Approximate values from a learned model for real and hypothetical materials (not calculations):

| crystal | method | remark | effective gate work function φm,eff [eV] |
|---|---|---|---|
| Pt3Ag gate on a-ZrO2, with 4.5 O/nm² at the interface | ML-r2SCAN meta-GGA | a learned potential made the glass; this method failed a lab check | 5.78 |
| crystalline W3Ru gate on a-Al2O3 | ML-r2SCAN meta-GGA | a learned potential made the glass; this method failed a lab check | 4.53 |
| Ta3In gate on a-Al2O3, with 2 O/nm² at the interface | ML-r2SCAN meta-GGA | a learned potential made the glass; this method failed a lab check | 4.13 |
| Ag3Pt on amorphous Al2O3 | ML-r2SCAN meta-GGA | a learned potential made the glass; this method failed a lab check | 4.34 |
| largely disordered Zn gate on a-HfO2 | ML-r2SCAN meta-GGA | a learned potential made the glass; this method failed a lab check | 3.90 |
| Be3Ti gate on a-SiO2 | ML-r2SCAN meta-GGA | a learned potential made the glass; this method failed a lab check | 3.85 |
| Ti3Mo gate on a-HfO2 | ML-r2SCAN meta-GGA | a learned potential made the glass; this method failed a lab check | 3.59 |
| crystalline HfWC2 gate on a-HfSiO4 | ML-r2SCAN meta-GGA | a learned potential made the glass; this method failed a lab check | 4.25 |
| AgTa gate on a-Al2O3 | ML-r2SCAN meta-GGA | a learned potential made the glass; this method failed a lab check | 3.92 |
| crystalline MoWC2 on amorphous ZrO2 | ML-r2SCAN meta-GGA | a learned potential made the glass; this method failed a lab check | 4.21 |
| crystalline Cu3Pd gate on a-HfSiO4 | ML-r2SCAN meta-GGA | a learned potential made the glass; this method failed a lab check | 4.85 |
| crystalline PdTiC2 gate on a-HfO2 | ML-r2SCAN meta-GGA | a learned potential made the glass; this method failed a lab check | 4.46 |
| crystalline Ti3Ir gate on a-SiO2 | ML-r2SCAN meta-GGA | a learned potential made the glass; this method failed a lab check | 3.83 |
| Ba3Ir gate on a-ZrO2, with 2 O/nm² at the interface | ML-r2SCAN meta-GGA | a learned potential made the glass; this method failed a lab check | 3.43 |
| crystalline ZrPt gate on a-HfO2, with 7 O/nm² at the interface | ML-r2SCAN meta-GGA | a learned potential made the glass; this method failed a lab check | 4.02 |
| Cr3Mo on amorphous ZrO2 | ML-r2SCAN meta-GGA | a learned potential made the glass; this method failed a lab check | 4.06 |